# ML estimates for real and hypothetical materials (not calculations)

With ML-r2SCAN, we obtain for Rh3Ir3Sn6Co2Gd18La3 (P1) a spectral reflectance R(λ) at 650 nm of 49.4 %.
With ML-r2SCAN, we obtain for In4Ag6Ba (P-6) a spectral reflectance R(λ) at 650 nm of 74.4 %.
With ML-r2SCAN, we obtain for Ni3SrSi9 (C2/m) a spectral reflectance R(λ) at 650 nm of 57.3 %.
With ML-r2SCAN, we obtain for titanium(III) sulfide (Ti2S3) (C2/c) a spectral reflectance R(λ) at 650 nm of 30.2 %.
With ML-r2SCAN, we obtain for Ga2Hf (I4/mmm) a spectral reflectance R(λ) at 650 nm of 54.2 %.
With ML-r2SCAN, we obtain for Ag2Eu2Ca (R-3) a spectral reflectance R(λ) at 650 nm of 64.1 %.
Calculations on GaZn2Rh4Si (P4/mmm) with ML-r2SCAN yield a spectral reflectance R(λ) at 650 nm of 48.8 %.
With ML-r2SCAN, we obtain for Pt2PdCa2 (C2/c) a spectral reflectance R(λ) at 650 nm of 48.9 %.
Calculations on Hf9Zn2Ga4As12Pd12 (P-4m2) with ML-r2SCAN yield a spectral reflectance R(λ) at 650 nm of 49.4 %.
Calculations on Au2Mn3La3 (P-62m) with ML-r2SCAN yield a spectral reflectance R(λ) at 650 nm of 58.7 %.
Calculations on SnAcGe (Cmcm) with ML-r2SCAN yield a spectral reflectance R(λ) at 650 nm of 52.4 %.
Calculations on SnRuBa (C2/m) with ML-r2SCAN yield a spectral reflectance R(λ) at 650 nm of 45.1 %.